# Approximate values from a learned model

We ran ML-r2SCAN+rVV10 with HSE06 band edges on bromine on the selenium site in SeSr (space group Fm-3m) (growth conditions most conducive to defect formation) (remark: further charges may be stable) and found that its defect formation energy ΔH<sub>D</sub>,q (q = 0, E<sub>F</sub> = E<sub>V</sub>) is 0.26 eV.
When MoN(11-20) (P6<sub>3</sub>mc) with a PtSn(10-10) (P6<sub>3</sub>/mmc) overlayer is calculated with ML-r2SCAN+rVV10, the minimum interfacial distance is 2.15 Å.
When GaMn<sub>5</sub>Ti<sub>4</sub>W<sub>14</sub> (space group P-6m2) is calculated with ML-r2SCAN, the electronic density of states N(E<sub>F</sub>) with SO coupling is 0.554 per eV per atom.
When BaSr4Te5 (space group I4/mmm) is calculated with ML-r2SCAN+rVV10, the vibrational Helmholtz free energy at 200 K is -22.5 meV atom⁻¹.